(001) In2Cu2La surface (space group I4/mmm) by ML-RPBE -> adsorption energy of C by RPBE 2.67 eV
ScO (space group R-3m), (0001) surface by ML-RPBE -> adsorption energy of OH by RPBE -2.39 eV
(010) Zn3TeSe2 surface (space group Cc) by an ML model of the study of adsorption in HSE06+D4 (starting from r²SCAN's structures) -> adsorption energy of H by HSE06+D4 1.67 eV
InCrO3 (space group Pnma), (121) surface by an ML model of the study of adsorption in HSE06 (starting from r²SCAN's structures) -> adsorption energy of H by HSE06 -1.03 eV
(010) NiMn3As4 surface (space group Pm) by ML-RPBE -> adsorption energy of O by RPBE 0.28 eV
(01-12) Ta2HfUC4 surface (space group R3m) by an ML model of the study of adsorption in HSE06+D4 (starting from r²SCAN's structures) -> adsorption energy of NH3 by HSE06+D4 -1.14 eV
(001) Ag6ScY2 surface (space group C2/m) by ML-r²SCAN -> adsorption energy of H by r2SCAN -0.48 eV
(221) Nb12ScHf2N15 surface (space group Pn-3m) by ML-RPBE -> adsorption energy of H by RPBE -0.62 eV
(110) Pt5Ir4 surface (space group I4/mmm) by ML-RPBE -> adsorption energy of Cl by RPBE -0.68 eV
(11-20) GaNi3Si5 surface (space group P3m1) by ML-r²SCAN -> adsorption energy of H by r2SCAN -0.35 eV
(130) AlGe2 surface (space group Cmmm) by ML-RPBE -> adsorption energy of OH by RPBE -0.94 eV
(011) La3SiPd12Rh4Au6 surface (space group Cm) by ML-RPBE -> adsorption energy of H by RPBE -0.51 eV
Ta4Ni16PdPt3 (space group Cmcm), (100) surface by ML-BEEF-vdW, on RPBE's structures -> adsorption energy of H by BEEF-vdW -0.57 eV
(112) Fe2YSiC surface (space group Cmcm) by an ML model of the study of adsorption in HSE06 (starting from r²SCAN's structures) -> adsorption energy of O by HSE06 -1.43 eV
(112) Au3Ca3Si surface (space group C2/m) by ML-r²SCAN -> adsorption energy of H2O by r2SCAN -0.86 eV
(103) Zn3WHf4 surface (space group P4/mmm) by ML-r²SCAN -> adsorption energy of H by r2SCAN -1.15 eV